{"compound": "Ta₁₀BiP₇", "space_group": "P2₁2₁2₁, No. 19", "method": "ML-GGA-PBEsol", "formation energy per atom [eV per atom]": -0.76}
{"compound": "Zn₂₇TeSe₂₆ (110) surface", "space_group": "F4̄3m, No. 216", "method": "ML-r²SCAN", "ionization energy [eV]": 5.93}
{"compound": "AlP/In₀.₁₈₇₅Al₀.₆₂₅Ga₀.₁₈₇₅P interface, pseudomorphic on GaAs(001)", "method": "ML-HSE06 with spin–orbit coupling", "remark": "this method failed a lab check", "conduction band offset of In₀.₁₈₇₅Al₀.₆₂₅Ga₀.₁₈₇₅P with respect to AlP [eV]": 0.25}
{"compound": "HfRuS", "space_group": "F4̄3m, No. 216", "method": "ML-r2SCAN+rVV10", "estimated energy band gap [eV]": 0.07}
{"compound": "α-Bi₂Ti₄O₁₁(100)/cubic SrF₂(111)", "method": "ML-r2SCAN+rVV10 with HSE06 band edges", "valence band offset of Bi₂Ti₄O₁₁ with respect to SrF₂ [eV]": 2.73}
{"compound": "Zr (zirconium)", "space_group": "P6₃/mmc, No. 194", "system": "dilute limit of Al doping", "method": "ML-r²SCAN", "heat of solution ΔH_sol from the pure element [eV]": -0.83}
{"compound": "C₁₆H₁₄Cl₃As₃O", "space_group": "P1̄, No. 2", "method": "ML-r2SCAN+rVV10", "me* [m_e]": 4.9}
{"compound": "LaCe₂SiN₅", "space_group": "I4/mcm, No. 140", "method": "ML-r²SCAN", "me* [m_e]": 11.5}
{"compound": "Ca₂AgGa₂", "space_group": "C2/m, No. 12", "method": "ML-r²SCAN", "K0 [GPa]": 48.4}
{"compound": "LiFeSbO₄ (111) surface", "space_group": "Pnma, No. 62", "method": "ML-r²SCAN", "ionization energy [eV]": 3.75}
{"compound": "In₀.₀₆₂₅Al₀.₆₈₇₅Ga₀.₂₅As/InGaAs (In fraction 0.25) interface, pseudomorphic on InP(001)", "method": "ML-HSE06 with spin–orbit coupling", "remark": "this method failed a lab check", "valence band offset of In₀.₀₆₂₅Al₀.₆₈₇₅Ga₀.₂₅As with respect to In₀.₂₅Ga₀.₇₅As [eV]": -0.32}
{"compound": "amorphous Si75Sc16Ti9 oxide", "method": "ML-r²SCAN", "remark": "a learned potential made the glass", "estimated E_gap (incl. tail states) [eV]": 3.56}